Surrogate-model predictions

orthorhombic Pd3Te2(010)/hexagonal WC(10-11)
functional: ML-predicted r2SCAN+rVV10
work of separation: 3.13 J/m²

P-6m2 ZrTe(10-10) on P42/mnm SnO2(100)
functional: ML-predicted r2SCAN+rVV10
remark: this method failed a lab check: work of separation
work of separation: 0.33 J/m²

orthorhombic W2C(010)/trigonal Zr5Te6(10-11)
functional: ML-predicted r2SCAN+rVV10
work of separation: 2.59 J/m²

P42/mnm CoGa3(100) on I4/mmm Sr2ZnN2(001)
functional: ML-predicted r2SCAN+rVV10
remark: this method failed a lab check: work of separation
work of separation: 1.31 J/m²